## BaSi(PO4)2 (C2/m), B on Si's site
ML-r²SCAN with HSE06 band edges results
remark: further charges may be stable
transition level above valence band (0/-1): 1.80 eV

## KPd2Se3 (P-3m1, no. 164), substitutional N on the Se site
ML-r²SCAN with HSE06 band edges results
remark: further charges may be stable
transition level above valence band (0/-1): 1.11 eV

## Bi3AgSiS7 (P63), S on Si's site
ML-r²SCAN with HSE06 band edges results
remark: further charges may be stable
transition level above valence band (0/-1): 1.14 eV

## silica (P3221, no. 154), substitutional N on the O site
ML-r²SCAN with HSE06 band edges results
remark: further charges may be stable
transition level above valence band (0/-1): 3.75 eV

## P4Pd2WO15 (Pmna), Cl on O's site
ML-HSE results
remark: further charges may be stable
transition level above valence band (0/-1): 2.70 eV

## Ag2MgGeTe4 (I-42m, no. 121), substitutional Cu on the Ge site
ML-HSE results
remark: further charges may be stable
transition level above valence band (0/-1): 0.27 eV

## MgGeN2 (P-4m2), Mg vacancy
ML-r²SCAN with HSE06 band edges results
remark: further charges may be stable
transition level above valence band (0/-1): 1.43 eV

## ordered Mg0.75Hg0.25Se (Pmn21, no. 31), substitutional Li on the Mg site
ML-r²SCAN+rVV10 with HSE06 band edges results
remark: further charges may be stable
transition level above valence band (0/-1): 0.66 eV

## MgAs4 (P41212, no. 92), substitutional Ge on the As site
ML-HSE results
remark: further charges may be stable
transition level above valence band (0/-1): 0.17 eV

## Zn2GeSiP4 (I-4, no. 82), substitutional N on the P site
ML-r²SCAN with HSE06 band edges results
remark: further charges may be stable
transition level above valence band (0/-1): 1.74 eV

## Ti7V22O39 (R3, no. 146), substitutional Si on the vanadium site
ML-r²SCAN+rVV10 with HSE06 band edges results
remark: further charges may be stable
transition level above valence band (0/-1): 1.41 eV

## Cu2ZnSiSe2S2 (Fmm2, no. 42), substitutional As on the Se site
ML-HSE results
remark: further charges may be stable
transition level above valence band (0/-1): 0.72 eV

## Na4Cu2S3 (I41/a), Cu vacancy
ML-r²SCAN with HSE06 band edges results
remark: further charges may be stable
transition level above valence band (0/-1): 0.82 eV

## KAu31S16 (R-3m), interstitial S
ML-r²SCAN with HSE06 band edges results
remark: further charges may be stable
transition level above valence band (0/-1): 1.84 eV

## Mg4B6O12Te (I-43m, no. 217), Te self-interstitial
ML-HSE results
remark: further charges may be stable
transition level above valence band (0/-1): 4.46 eV